Estimates, from a fitted model

ML-estimated band gap [electron volts]
BaCd0.98Ca0.02AsF [#129], 1.60
CeCuTe2, 0.92
HoSi8O6F4, 3.16
PSI, 2.31
Ni2ZnCuO4, 1.96
EuFCl0.06Br0.94, 3.36
Sn0.1Pb0.9Se0.94S0.06, 0.15
Sr6Ni3Sn2W3O22, 3.20
Zn0.8Sr0.2O [P63mc], 3.40
Lu0.8Yb0.2In3S6, 1.45
CuGa0.61In0.39Se2 [#122], 1.32
Ag2SrTa2S7, 1.31
Li2CaMg2SnS6, 2.90
Zn0.33Cd0.67Te, 1.74
Ni11Sb4O21, 2.74
Cd0.99Be0.01S, 2.50